Machine-learning estimates, not calculations

alpha-alumina [R3̄c, #167], La–Ta complex (La_Al–Ta_Al) by estimated HSE (remark: shallow levels aren't counted) -> E(0/+) - E_VBM 5.8 eV
2H-tungsten diselenide [P6₃/mmc, #194], Be–Ti complex (Be_W–Ti_W) by ML-estimated HSE (remark: shallow levels aren't counted) -> E(2-/-) - E_VBM 0.75 eV
monoclinic HfO2 [P21/c], B on Hf's site next to W on Hf's site by ML-HSE (remark: shallow levels aren't counted) -> E(-/0) - E_VBM 3.89 eV
zinc oxide, F–Ni complex (F_O–Niᵢ) by estimated HSE (remark: shallow levels aren't counted) -> E(+/2+) - E_VBM 1.58 eV
rutile titanium dioxide [P4₂/mnm, #136], Hf–Ni complex (Hf_Ti–Niᵢ) by ML-predicted HSE (remark: shallow levels aren't counted) -> E(+/2+) - E_VBM 1.78 eV
zinc-blende SiGe [F-43m], F on Ge's site next to Lu on Si's site, an ordered alloy by ML-estimated HSE (remark: shallow levels aren't counted) -> E(-/0) - E_VBM 0.94 eV
cubic scandium oxide, Fe–H complex (Fe_Sc–Hᵢ) by ML-HSE (remark: shallow levels aren't counted) -> E(2+/3+) - E_VBM 0.15 eV
rutile GeO2 [P42/mnm], As on Ge's site next to Be on Ge's site by surrogate HSE (remark: shallow levels aren't counted) -> E(-/0) - E_VBM 0.97 eV
monoclinic zirconia, I–Mn complex (I_O–Mnᵢ) by ML-HSE (remark: shallow levels aren't counted) -> E(+/2+) - E_VBM 3.31 eV
monoclinic gallium oxide, As–H complex (As_O–Hᵢ) by estimated HSE (remark: shallow levels aren't counted) -> E(4+/6+) - E_VBM 0.77 eV
germanium, Al–Ru complex (Al_Ge–Ru_Ge) by estimated HSE (remark: shallow levels aren't counted) -> E(0/+) - E_VBM 0.54 eV
A-lanthanum oxide, C–Si complex (C_La–Si_La) by surrogate HSE (remark: shallow levels aren't counted) -> E(6-/4-) - E_VBM 4.85 eV